Surrogate-model predictions for real and hypothetical materials:

Formula & Space group & Case & Functional & Remark & Result \\
\hline
boron thiophosphate (BPS$_4$) & No. 23 & Br on the S site & ML-HSE06 & further charges may be stable & transition level above valence band (+1/0) 1.4 eV \\
Zr6MgIn5 & Cmmm & (132) surface & ML-r²SCAN & - & surface energy 1.4 J/m2 \\
CuAu (101) on top of La-ended La$_2$SiO$_5$ (010) & - & - & ML-r2SCAN+rVV10 & this method failed a lab check & work of separation 0.8 J/m² \\
Ag3Pd4O12 & Im-3 & neutral O vacancy, O-rich & ML-r²SCAN & - & formation energy 0.8 eV \\
amorphous Ge43Sb31Se26 & - & - & ML-r2SCAN+rVV10 & a learned potential made the glass & Young's modulus 39 GPa \\
Ba1 O7 Si3 & No. 166 & - & ML-HSE06 & - & electronic permittivity 3.0 \\
Ca2 Cl1 Nb1 O4 & No. 57 & neutral O vacancy, O-rich & ML-r²SCAN & - & formation energy 6.1 eV \\
ML Bi$_2$Te$_3$ supported on HfSiS & - & - & ML-r2SCAN+rVV10 with HSE06 band edges & this method failed a lab check & electron barrier -0.3 eV \\
Br4 Cd1 Sr1 & No. 88 & (103) surface & ML-r²SCAN & - & ionization potential 7.1 eV \\
Zn (0001) on top of NaTaO$_3$ (010) & - & - & ML-r2SCAN+rVV10 with HSE06 band edges & - & electron barrier 0.4 eV \\
Bi2 Cu1 F14 Mg1 Sr2 & No. 15 & - & ML-r²SCAN & - & hole mass 29 m_e \\
non-crystalline Hf$_{0.43}$B$_{0.33}$Zr$_{0.24}$O$_{1.835}$ & - & - & ML-r2SCAN+rVV10 & a learned potential made the glass & formation energy -3.4 eV/atom \\